# Properties predicted by machine learning for materials that may not exist

ML-PBEsol+SOC run on Sr2In2Ga (space group C2/m) finished: electrical resistivity at 300 K = 55 uOhm cm
ML-r2SCAN run on tetragonal Pd4CuAg4 (space group I4/mmm, tetragonal) finished: electrical resistivity at 300 K = 2.86 uOhm cm
ML-r2SCAN run on YFeCuGe2 (space group I-4m2) finished: electrical resistivity at 300 K = 41.3 uOhm cm
ML-r2SCAN run on rhombohedral Ta6VC2N5 (space group R-3m, rhombohedral) finished: electrical resistivity at 300 K = 45.1 uOhm cm